Crystal; Symmetry; Case; Functional; Remark; Result
sodium lithium tin nitride (NaLiSn2N2); Pm; at T = 300 K; ML-r2SCAN; -; kL (no isotope scattering) 7.7 W/m·K
a-Si0.62Al0.38O0.741N0.712; -; -; ML-r2SCAN; a learned potential made the glass; static dielectric constant 7.8
Tm8C3S6; P-31m; -; ML-HSE06; 4f levels left out; predicted Eg 0.38 eV
lanthanum scandium indium nitride (LaSc2In12N15); P-1; -; ML-r2SCAN; -; average electron effective mass 0.139 m0
Ag3Pt on amorphous Al2O3; -; -; ML-r2SCAN; "a learned potential made the glass; this method failed a lab check"; metal gate effective work function 4.34 eV
barium iron copper oxide (Ba2FeCu3O6); P4/mmm; -; ML-r2SCAN; -; bulk elastic modulus 107 GPa
InAs covered by a-Hf0.8Ge0.2O2; -; -; ML-r2SCAN with hybrid band edges; "a learned potential made the glass; this method failed a lab check"; conduction band step from InAs to Hf0.8Ge0.2O2 3.30 eV
Nb5Mo4Pt; P4/mmm; -; ML-r2SCAN; -; predicted Eg 0.00 eV
(21-31) intermetallic CaPt2Ag3 surface; P6/mmm; -; ML-r2SCAN; -; work function 4.19 eV
thallium zinc rhodium fluoride (TlZnRhF6); Imma; -; ML-r2SCAN; without LO-TO splitting; highest optical phonon frequency at Γ 561 cm^-1
barium platinum titanium oxide (Ba4PtTi3O12); R-3m; (21-31) facet; ML-r2SCAN; -; γ_surf 1.14 J/m^2
intermetallic MnPd; P4/mmm; -; ML-PBEsol with spin–orbit coupling; -; ρ(300 K) 12.5 uOhm cm
Ru in hcp Co at 600 K; -; -; ML-r2SCAN; -; Gibbs free energy of grain boundary segregation -0.20 eV
Nd3AuN; Pm-3m; (111) surface; an ML model of the study of adsorption in HSE06+D4 (starting from r2SCAN's structures); -; energy change on hydrogen adsorption using the HSE06 hybrid functional with Grimme's D4 dispersion -1.08 eV
Y2HfSiMo7S21; Pnma; -; ML-HSE06; -; predicted Eg 1.49 eV
Ti(0001)/Li-terminated γ-LiAlO2-type LiAlO2(101) stack; -; -; ML-r2SCAN+rVV10; this method failed a lab check; ideal work of separation 1.61 J/m^2
largely disordered BaPt on amorphous ZrO2 with 4.5 O/nm² between them; -; -; ML-r2SCAN; a learned potential made the glass; unrelaxed work of adhesion 2.88 J/m^2
barium hafnium nitride (Ba4HfN4); P-1; native nitrogen interstitial; ML-HSE06; further charges may be stable; (+/0) thermodynamic transition level above the valence band edge 0.72 eV
Ra5Te2Se2S; P-42_1m; -; ML-r2SCAN+rVV10; -; average electron effective mass 0.42 m0
GeSi3; P-4m2; nitrogen-on-germanium substitution, at the allowed chemical potentials that minimize its formation energy; ML-r2SCAN with HSE06 band edges; further charges may be stable; formation energy with the Fermi level at midgap 3.75 eV
Cd3Al2Ge3O12; Ia-3d; cadmium hopping between interstitial positions, ion charge: 1, path: the easiest; ML-HSE06 on a learned potential's paths; -; migration barrier 0.65 eV
interface between Co and diamond(110); -; -; ML-r2SCAN with HSE06 band edges; this method failed a lab check; n-type Schottky barrier height 4.28 eV
K2CdI2F2; Ama2; -; ML-r2SCAN+rVV10; -; predicted Eg 3.59 eV
(210) intermetallic CsSc3Ir2Sn surface; P2_1; -; ML-RPBE; -; Ead of N using RPBE -0.94 eV
barium erbium iridium silicide (BaEr3Ir7Si7); P4/nmm; -; ML-r2SCAN; -; bulk elastic modulus 120 GPa
Fm-3m TaN(100)/Pm-3m KTaO3(110); -; -; ML-r2SCAN+rVV10 with HSE06 band edges; this method failed a lab check; n-type Schottky barrier height -0.25 eV
K2CuAuS4; Amm2; -; ML-r2SCAN; -; r2SCAN electronic dielectric constant 5.05
(112) HfSiS4 surface; Cmm2; -; ML-r2SCAN+rVV10; -; VBM depth below vacuum 6.31 eV
C4H18F6Hg3Mo2O2S2; P-1; -; ML-r2SCAN+rVV10; -; bulk elastic modulus 18.6 GPa
Bi4NbO7Cl3; Pc; (001) surface, from the bulk band edges; ML-r2SCAN; -; VBM depth below vacuum 7.50 eV
TiRhSb; F-43m; interstitial Zn; an ML model of the study of a defect (r2SCAN, against HSE06's band edges); further charges may be stable; defect formation energy E_f (EF at midgap, most favorable chemical potentials) 2.50 eV
Sb; R-3m; chromium dissolved at low concentration; ML-r2SCAN+rVV10; -; solution enthalpy referenced to the pure solute element 1.01 eV